A fitted model's guesses.

Ba₈Au₃ [R3̄, No. 148] / ML-r²SCAN / shear modulus 6.0 GPa
MgPd₆Cu₅ [Immm, No. 71] / ML-r²SCAN / shear modulus 53 GPa
Cs₂Cd₃Te₄ [P4₂/mcm, No. 132] / ML-r2SCAN+rVV10 / shear modulus 11.0 GPa
LiCu [P6/mmm, No. 191] / ML-r²SCAN / shear modulus 24.9 GPa
Mo4IrC3 [P2/c] / ML-r²SCAN / shear modulus 170 GPa
Be₄ZnSi₂As₂P₄ [P1̄, No. 2] / ML-r2SCAN+rVV10 / shear modulus 65 GPa
Lu₅Co₆Ni₅ [R3̄m, No. 166] / ML-r²SCAN / shear modulus 49 GPa
BaV₂Sb₂ [I4/mmm, No. 139] / ML-r²SCAN / shear modulus 25.9 GPa
Ni₃S [P6₃/mmc, No. 194] / ML-r²SCAN / shear modulus 52 GPa
CuAuZn₅ [P4/mmm, No. 123] / ML-r²SCAN / shear modulus 30.2 GPa
BaCu₂Al [R3̄m, No. 166] / ML-r²SCAN / shear modulus 22.5 GPa
Ga₂Co₃Pt₁₂Rh₅ [R3, No. 146] / ML-r²SCAN / shear modulus 84 GPa
InAl₄N₅ [P2₁, No. 4] / ML-r2SCAN+rVV10 / shear modulus 112 GPa
CaCoOsO₆ [P312, No. 149] / ML-r2SCAN+U+rVV10 / shear modulus 52 GPa
SrBi₁₁Pd [C2/m, No. 12] / ML-r²SCAN / shear modulus 8.3 GPa
Sr₅Co₃F₁₉ [Cm, No. 8] / ML-r2SCAN+U+rVV10 / shear modulus 27.3 GPa